Estimated by a model fitted to DFT

| crystal | theory | remark | interfacial work of separation [J m⁻²] |
|---|---|---|---|
| film of cubic YZn(111) on face-centered cubic Rh(111) | estimated r²SCAN+rVV10 | - | 4.1 |
| P63/mmc TiSe(10-10) on P4/nbm BaAl2Te4(100) | estimated r²SCAN+rVV10 | this method failed a lab check: work of separation | 0.5 |
| Cmc21 BaMgF4(010) on R-3m AgScO2(0001) | estimated r²SCAN+rVV10 | - | 0.7 |
| film of tetragonal Pt2Si(101) on orthorhombic ZrPtGe(001) | estimated r²SCAN+rVV10 | - | 3.6 |
| P4/nmm ZrSiSe(001) on P63/mmc Ta2AlC(0001) | estimated r²SCAN+rVV10 | - | 2.4 |
| film of monoclinic HfS3(001) on hexagonal Na3As(10-10) | estimated r²SCAN+rVV10 | - | 0.4 |
| film of cubic LaS(100) on orthorhombic SrN6(011) | estimated r²SCAN+rVV10 | this method failed a lab check: work of separation | 0.8 |
| film of rhombohedral Pt2Te3(0001) on rhombohedral CuAlO2(01-12) | estimated r²SCAN+rVV10 | this method failed a lab check: work of separation | 0.4 |